ML-r2SCAN gives the (100) surface of Zn2ZrO4 (space group C2/m) an ionization potential of 6.39 eV.

ML-r2SCAN gives a (10-10)-oriented YAl3C3 surface (space group #194) an ionization potential of 3.85 eV.

ML-r²SCAN+rVV10 predicts that the (110) facet of lithium fluoride (LiF) (space group #216) has an ionization potential of 8.43 eV.

ML-r2SCAN predicts that a (10-1)-oriented Sr2ZnO3 surface (space group #12) has an ionization potential of 4.00 eV.

ML-r²SCAN+rVV10 gives a (131)-oriented Cs2PaI2Br4 surface (space group #12) an ionization potential of 4.27 eV.

ML-r²SCAN+rVV10 predicts that the (10-10) facet of zinc sulphide (ZnS) (space group #186) has an ionization potential of 6.12 eV.

ML-r²SCAN+rVV10 gives a (001)-oriented TiGe2O6 surface (space group #5) an ionization potential of 8.74 eV.

ML-r2SCAN gives a (10-10)-oriented B6O3N4 surface (space group #189) an ionization potential of 6.38 eV.

ML-r²SCAN+rVV10 predicts that the (20-1) surface of KLiMgTe2 (space group P2/m) has an ionization potential of 4.39 eV.

ML-r²SCAN+rVV10 predicts that the (100) surface of Cd2ZnSe2S (space group Cmc21) has an ionization potential of 6.18 eV.

ML-r2SCAN predicts that a (10-14)-oriented B4C3 surface (space group #167) has an ionization potential of 4.87 eV.

ML-r2SCAN gives the (010) facet of barium disilicate (BaSi2O5) (space group #63) an ionization potential of 5.75 eV.